Machine-learning estimates for known or invented materials (not calculations):

formula	space group	theory	n$_{c}$(589 nm)
TlSrSBr	R3m, No. 160	ML-r2SCAN+rVV10 shifted to the HSE06 gap	2.25
BaSn4(PO4)6	R-3	ML-r2SCAN shifted to the HSE06 gap	1.67
CsVN$_{2}$	C2/c, No. 15	ML-r2SCAN shifted to the HSE06 gap	3.02
germanium monotelluride (GeTe)	P4/m, No. 83	ML-r2SCAN+rVV10 shifted to the HSE06 gap	4.11
V$_{2}$Ru$_{3}$Si$_{2}$	R3m, No. 160	ML-r2SCAN shifted to the HSE06 gap	6.47
CsLa(SO4)2	P-3	ML-r2SCAN shifted to the HSE06 gap	1.57
InSi2Sb	P41212	ML-r2SCAN+rVV10 shifted to the HSE06 gap	4.95
tetragonal MoTiSc₂O₈	I4̄	ML-r2SCAN shifted to the HSE06 gap	2.30
SrV$_{3}$O$_{8}$	C2/m, No. 12	ML-r2SCAN+U shifted to the HSE06 gap	2.19
Na$_{2}$Pd$_{3}$S$_{4}$	Fddd, No. 70	ML-r2SCAN shifted to the HSE06 gap	3.31
MnPAu$_{2}$C$_{2}$N$_{2}$	I$\bar{4}$2m, No. 121	ML-r2SCAN shifted to the HSE06 gap	3.10
C$_{5}$H$_{5}$NCl$_{2}$	P$\bar{4}$m2, No. 115	ML-r2SCAN+rVV10 shifted to the HSE06 gap	1.88
Na2CaHfSe4	P2/m	ML-r2SCAN shifted to the HSE06 gap	2.59
ZnBeS$_{2}$	Pmn2$_{1}$, No. 31	ML-r2SCAN shifted to the HSE06 gap	2.35
CdHSe	R32, No. 155	ML-r2SCAN shifted to the HSE06 gap + SOC	2.55
Sb$_{2}$MoO$_{8}$	P$\bar{4}$m2, No. 115	ML-r2SCAN shifted to the HSE06 gap	2.12